Estimates, from a fitted model

# ML-estimated ΔH_f [eV per atom]; ML-estimated total thermal conductivity [W/(m K)]
GdOs₃, -0.07, 11.8
Pr₂Ti₂O₇, -3.62, 1.76
SeF₄, -1.68, 1.28
GaH₄S₂NO₈, -1.32, 1.52
Co₂O₃, -1.27, 17.2